{"compound": "GeY3S4", "space_group": "#10", "method": "ML-r²SCAN", "reflectivity (633 nm) [%]": 26.0}
{"compound": "InScTe3", "space_group": "#62", "method": "ML-r²SCAN", "F_vib(298 K) [meV/atom]": -57}
{"compound": "TlBa8O2", "space_group": "#12", "method": "ML-r2SCAN+rVV10", "formation enthalpy with spin-orbit coupling [eV atom⁻¹]": -1.12}
{"compound": "Pb14H15FN4O", "space_group": "#2", "method": "ML-r2SCAN+SOC", "SOC-induced spin-splitting parameter α (conduction band) [eV Å]": 0.0000}
{"compound": "Ho2MoSO9", "space_group": "C2221", "method": "ML-r²SCAN", "energy distance from the lowest conduction band to the next [eV]": 0.12}
{"compound": "Mg4Ba2GeSi3", "space_group": "#115", "method": "ML-r²SCAN", "DOS at the Fermi level [per eV per atom]": 0.230}
{"compound": "Al2O5P", "space_group": "#2", "method": "ML-r2SCAN shifted to the HSE06 gap", "V_d": 67}
{"compound": "Cr2Zr4O", "space_group": "#227", "method": "ML-r²SCAN", "ε_2^inter(0.5 eV)": 57}
{"compound": "PbS4Te7", "space_group": "#164", "system": "T = 300 K", "method": "ML-r2SCAN+rVV10", "frequency at which the normalised accumulated lattice thermal conductivity reaches 50% [cm-1]": 30.8}
{"compound": "MoTiBa2O6", "space_group": "#12", "method": "ML-r2SCAN+U", "net magnetic moment μ [μB/atom]": 0.000}
{"compound": "FeMn2RaSi2O9", "space_group": "#194", "method": "ML-r2SCAN+U shifted to the HSE06 gap", "direct absorption onset at α = 1 μm⁻¹ [eV]": 2.27}
{"compound": "AuAgSb2Te4", "space_group": "#10", "method": "ML-r2SCAN+rVV10", "lowest principal unscreened plasma frequency [eV]": 5.01}